# Values estimated by a neural network for known or invented materials

Formula & Symmetry & System & Method & Formation energy [eV] \\
\hline
cubic Sr2Ir3O9 & No. 197 & neutral vacancy on the Sr sublattice (VSr), strontium chemical potential at its upper limit & ML-r2SCAN & 7.76 \\
hexagonal MnPdSc & No. 189 & neutral vacancy on the Pd sublattice (VPd), palladium chemical potential at its upper limit & ML-r2SCAN & 2.19 \\
triclinic MgMo3N4 & No. 2 & neutral vacancy on the N sublattice (VN), nitrogen chemical potential at its upper limit & ML-r2SCAN & 1.97 \\
cubic ScCuSb & No. 216 & neutral vacancy on the Cu sublattice (VCu), copper chemical potential at its upper limit & ML-r2SCAN & -0.33 \\
orthorhombic Fe2GaB2 & No. 65 & neutral vacancy on the B sublattice (VB), boron chemical potential at its upper limit & ML-r2SCAN & 0.29 \\
tetragonal CuAg4In & No. 123 & neutral vacancy on the In sublattice (VIn), indium chemical potential at its upper limit & ML-r2SCAN & 0.79 \\
Ti5Nb5Ge6 & Amm2 & neutral Ge vacancy, Ge-rich & ML-r2SCAN & 3.34 \\
tetragonal MgCuGe & No. 129 & neutral vacancy on the Ge sublattice (VGe), germanium chemical potential at its upper limit & ML-r2SCAN & 1.63 \\
BaAl2Si2O8 & P4222 & neutral Al vacancy, Al-rich & ML-r2SCAN & 13.46 \\
orthorhombic Th2ZrO6 & No. 71 & neutral vacancy on the O sublattice (VO), oxygen chemical potential at its upper limit & ML-r2SCAN & 6.49 \\
Pu4PtSe3 & Cmmm & neutral Se vacancy, Se-rich & ML-r²SCAN+rVV10 & 4.64 \\
ZnSe & R3m & neutral Se vacancy, Se-rich & ML-r²SCAN+rVV10 & 3.84 \\